Estimates from a network trained on simulations for real and hypothetical materials.

We ran ML-r²SCAN on a learned potential's paths on Ca vacancy hopping in SrCaNb2TeO10 (I-4) (ion charge: 2, path: the easiest) and found that its migration barrier is 2.45 eV.

When Mg migration by the interstitial mechanism in CdMg4Se5 (I-4m2) (charge: 2, path: the easiest) is calculated with ML-r²SCAN on a learned potential's paths, the migration barrier is 0.82 eV.

We ran ML-r²SCAN+rVV10 on a learned potential's paths on Ba_i diffusion in BaCu2Sb4 (Fddd) (path: the easiest) and found that its migration barrier is 0.85 eV.

We ran ML-r²SCAN on a learned potential's paths on La vacancy hopping in LaAlO3 (Pnma) (ion charge: 3, path: the easiest) and found that its migration barrier is 4.38 eV.

When O vacancy hopping in La2Ti2O7 (Fd-3m) (ion charge: -2, path: the easiest) is calculated with ML-HSE06 on a learned potential's paths, the migration barrier is 0.38 eV.

We ran ML-r²SCAN on a learned potential's paths on O migration by the vacancy mechanism in C9H7Cl2NO (P-1) (charge: -2, path: the easiest) and found that its migration barrier is 1.10 eV.

We ran ML-HSE06 on a learned potential's paths on O vacancy hopping in AcMgTaO5 (Fdd2) (ion charge: -2, path: the easiest) and found that its migration barrier is 0.62 eV.

When As migration by the vacancy mechanism in As2Te3 (R-3m) (charge: 3, path: the easiest) is calculated with ML-HSE06 on a learned potential's paths, the migration barrier is 1.10 eV.